Machine-learning estimates, not calculations

Formula  Space group  System  Functional  Remark  (+/2+) level relative to the valence band maximum [eV]
wurtzite GaN  P63mc  interstitial Be next to interstitial Be  surrogate hybrid DFT (HSE06)  shallow levels aren't counted  3.04